The (101) surface of LaAlTe2 (Pm) was studied in ML-r²SCAN+rVV10, where its valence band maximum below the vacuum level equals 4.17 eV. A (110)-oriented surface of orthorhombic As1 Hf1 N1 Zn1 (No. 59) was studied in ML-r²SCAN+rVV10, where its valence band maximum below the vacuum level equals 4.56 eV. Within ML-r²SCAN, a (210)-oriented surface of orthorhombic RbH2PO2 (rubidium hypophosphite) (No. 62) is found to have a valence band maximum below the vacuum level of 6.24 eV. A (0001)-oriented surface of rhombohedral Ni1 O4 Sc2 (No. 166) was studied in ML-r²SCAN, where its valence band maximum below the vacuum level equals 6.52 eV. Within ML-r²SCAN, a (01-15)-oriented surface of rhombohedral Ge2 O13 Pb3 Zn3 (No. 146) is found to have a valence band maximum below the vacuum level of 7.00 eV. Within ML-r²SCAN+rVV10, a (001)-oriented surface of monoclinic Au1 Cu1 F6 Zn1 (No. 15) is found to have a valence band maximum below the vacuum level of 7.15 eV. Within ML-r²SCAN+rVV10, a (001)-oriented surface of monoclinic Cl2 Se3 Si2 (No. 12) is found to have a valence band maximum below the vacuum level of 6.52 eV. Within ML-r²SCAN+rVV10, the (0001) surface of SrZrO3 (R-3) is found to have a valence band maximum below the vacuum level of 3.66 eV. A (11-1)-oriented surface of monoclinic Bi2 I6 Sb1 Te2 Tl1 (No. 5) was studied in ML-r²SCAN+rVV10, where its valence band maximum below the vacuum level equals 5.83 eV. Within ML-r²SCAN+rVV10, a (160)-oriented surface of orthorhombic Al2 Bi1 Sb1 (No. 26) is found to have a valence band maximum below the vacuum level of 4.83 eV. Within ML-r²SCAN, a (100)-oriented surface of orthorhombic Hg2 Mo1 O6 S1 (No. 57) is found to have a valence band maximum below the vacuum level of 7.03 eV. Within ML-r²SCAN+rVV10, the (001) surface of Ag(BF4)F2 (C2/m) is found to have a valence band maximum below the vacuum level of 9.52 eV.